All values below are estimates from a machine-learned model of what the named method would give, not calculations or measurements. Some random noise has been added.

Property: pair stabilization energy (energy saved by combining two neutral defects into a neutral complex); system: the 1NN complex of the Pd_i defect with Sn on the Zr sublattice in ZrO2; surrogate HSE06 value: 0.5 eV.
If you need the segregation energy per dopant atom for a substitutional As atom at the interface of Hf5Sn3 on SiGe(001) (remark: an idealized interface), surrogate r2SCAN gives -1.7 eV.
Checked the surrogate r2SCAN+rVV10 work of separation for a film of Rh(111) on wurtzite-type ZnO(10-10) with N impurities at 3.0e14 cm⁻² at the interface (remark: this method failed a lab check: a work of adhesion's change between two substrates) and got 1.3 J/m².
For a single Pd interstitial and Ni at an interstitial site side by side in bixbyite In2O3, the surrogate HSE06 pair binding strength (energy by which the neutral pair lies below its separate neutral constituents) is about 1.1 eV.
Density functional theory with surrogate HSE06 puts the defect-defect binding energy for SnO (P4/nmm) containing the W_i defect and an interstitial Hf atom as nearest neighbours (remark: all defects neutral) at -0.2 eV.
Density functional theory with surrogate r2SCAN puts the segregation energy for the As-on-Si substitution sitting between the LaGe (relaxed from COD 7222537) film and the SiGe(001) surface (remark: an idealized interface) at -0.6 eV.
If you need the neutral-state binding energy for one Fe atom in place of a host Si atom adjacent to substitutional vanadium on the Si site in Si, surrogate HSE06 gives about 2.20 eV.
Property: relaxed work of separation (cost per unit area of detaching the film, with the impurity on the more favourable face); system: the In(101)/CeO2(111) (fluorite structure) junction incorporating an amount of B equivalent to 0.44 ML (remark: not checked against measurements); surrogate r2SCAN value: 1.1 J/m².
We consider a film of RuAl(110) on W2C(111) (ζ-Fe2N structure) with a sheet density of 2.7e14 B atoms per cm² at the interface (remark: this method has passed no lab check, and failed one on pairs that react), for which the surrogate r2SCAN+rVV10 relaxed work of adhesion is 4.08 J/m2.
For a system consisting of a single P atom replacing Ge at the boundary between Ge(001) and a film of ZrGe2 (C49) (remark: an idealized interface), the surrogate r2SCAN segregation energy (dopant energy at the best interface site minus that inside the semiconductor) is -1.3 eV.
Modelling Co(0001) on orthorhombic perovskite-type LaScO3(100) with an amount of F equivalent to 2/3 ML between them (remark: not checked against measurements) with surrogate r2SCAN, one finds that the work of separation after relaxation is 1.2 J/m².
Checked the surrogate r2SCAN segregation energy (best interface site versus semiconductor bulk, negative values favour pile-up) for a single Au interstitial at the interface that Ge(001) forms with amorphous PrYO3 (remark: an idealized interface; a learned potential made the glass) and got -2.1 eV.
If you need the complex binding energy (sum of the two neutral formation energies minus that of the neutral pair) for Pt substituting for Ge as a nearest neighbour of Ru substituting for Si in SiGe, ordered as zinc blende (the real alloy is random), surrogate HSE06 gives 0.4 eV.
With surrogate HSE06, the pair stabilization energy (energy saved by combining two neutral defects into a neutral complex) for interstitial Sc and a single Cu atom replacing Ge on neighbouring sites in SiGe, ordered as zinc blende (the real alloy is random) is 2.29 eV.
